Estimated by a model fitted to DFT

Task: estimate the ML-estimated HSE06 result for a nearest-neighbor pair of Nb in place of one Hf atom and substitutional Fe on the Hf sublattice in monoclinic HfO2 in P21/c.
Answer: binding energy of the pair in charge state -3 -0.33 eV

Task: estimate the surrogate HSE06 result for the Nb_In substitutional defect as a nearest neighbour of Sc substituting for In in c-In2O3.
Answer: Fermi-level-dependent binding energy at the host's own trapped hole's level -0.07 eV

Q: What does ML-predicted HSE06 give for a complex of a Ca atom occupying a Zn site and substitutional P on the Zn sublattice in wurtzite ZnO?
A: The binding energy (positive if they attract) (Ca_Zn(0) + P_Zn(+3) → Ca_Zn–P_Zn(+3)) is 0.26 eV.

Task: estimate the ML-estimated HSE06 result for the nearest-neighbour configuration of the Ta_Zr substitutional defect and Sn substituting for Zr in monoclinic ZrO2 in P21/c (remark: shallow levels aren't counted).
Answer: transition level above valence band (-1/-2) 4.92 eV

Q: What does surrogate HSE06 give for the Mn_Si-N_O pair in hafnon, HfSiO4?
A: The binding energy (positive if they attract) (Mn_Si(-2) + N_O(-1) → Mn_Si–N_O(-3)) is -1.04 eV.

Q: What does ML-HSE06 give for P occupying one B site next to C at a site normally held by B in h-BN?
A: The binding energy (positive if they attract) (C_B(+1) + P_B(+2) → C_B–P_B(+3)) is -2.14 eV.

Q: What does estimated HSE06 give for a substitutional vanadium impurity at the silicon site adjacent to a substitutional zinc impurity at the silicon site in 4H-carborundum?
A: The complex binding energy (n-type limit, EF = Ec, positive means attraction) is -0.86 eV.

Q: What does ML-predicted HSE06 give for the As_O-Te_O complex in sapphire (Al2O3) (remark: shallow levels aren't counted)?
A: The thermodynamic 0/-1 level above the valence band is 4.01 eV.

Task: estimate the ML-HSE06 result for a nearest-neighbor pair of Zr substituting for Ga and substitutional Ga on the As sublattice in zinc-blende GaAs.
Answer: binding energy (positive if they attract) (Ga_As(-2) + Zr_Ga(+1) → Ga_As–Zr_Ga(-1)) 0.92 eV

Task: estimate the ML-estimated r2SCAN result for diffusing Co interstitials with charge +3 in GaSb (zinc-blende).
Answer: migration energy 0.83 eV

Q: What does estimated HSE06 give for In on Si's site next to Zn on Si's site in silicon?
A: The E_B (neutral) is 1.47 eV.

Q: What does estimated HSE06 give for C on Si's site next to Se on O's site in low quartz (SiO2) (remark: shallow levels aren't counted)?
A: The ε(+1/0) referenced to the valence band edge is 1.94 eV.